Surrogate-model predictions

[ML-estimated r2SCAN] bixbyite Y2O3, -1 state of B_int: kinetic barrier to long-range diffusion = 1.96 eV
[ML-predicted HSE06] wurtzite GaN [P63mc], Te on N's site next to interstitial Be: binding energy (positive if they attract) (Te_N(+1) + Be_i(+2) → Te_N–Be_i(+3)) = -0.86 eV
[surrogate HSE06 hybrid DFT] B4 ZnO, lanthanum atom occupying a zinc lattice site paired with an interstitial vanadium atom: binding energy Eb (neutral pair from neutral constituents, > 0 is attractive) = -0.26 eV
[ML-estimated r2SCAN] CoSi2, Ru substituting Si and migrating via a Si vacancy, fluorite-type: rate-limiting migration barrier = 2.02 eV
[estimated HSE06] h-BN, nearest-neighbour pair of one P atom in place of a host N atom and Na on the B sublattice (remark: shallow levels aren't counted): location of ε(+2/+1) above the valence band edge = 1.7 eV
[estimated r2SCAN] Ti, F_Ti–V_Ti complex, hcp: migration energy = 1.17 eV
[ML-estimated HSE06] 3C-SiC, B on Si's site next to F on C's site (remark: shallow levels aren't counted): transition level below conduction band (+1/0) = 0.47 eV
[ML-predicted r2SCAN] germanium, +1 state of Ru atom at an interstitial site: migration energy = 0.53 eV
[ML-estimated HSE06] α-quartz SiO2, S substituting for O directly beside a single Sc atom replacing Si (remark: shallow levels aren't counted): location of ε(+2/+1) above the valence band edge = 1.4 eV
[ML-estimated HSE06] β-Ga2O3, mobile interstitial As with charge +1: activation energy for migration = 0.45 eV
[surrogate HSE06] silicon, mobile interstitial Ge [-2]: migration barrier = 0.82 eV
[ML-HSE06] cubic BAs, O at an As site paired with interstitial Li: binding energy with the Fermi level at the valence band's top = -0.08 eV
[ML-estimated HSE06] tetragonal SrTiO3, Sc on Ti's site next to Sn on Sr's site: binding energy (positive if they attract) (between neutral defects) = 2.18 eV
[ML-estimated r2SCAN] CdTe [F-43m], interstitially diffusing Br with charge +1, zinc-blende: migration barrier = 0.56 eV
[estimated r2SCAN] Al2O3 [C2/m], Ta hopping via vacancies, θ-phase, on Al's site, paired with a vacancy of Al, charge -3: hopping barrier for long-range diffusion = 2.79 eV
[ML-predicted r2SCAN] ZrO2 [P42/nmc], interstitially diffusing Sn in the 0 charge state, tetragonal: migration barrier = 1.14 eV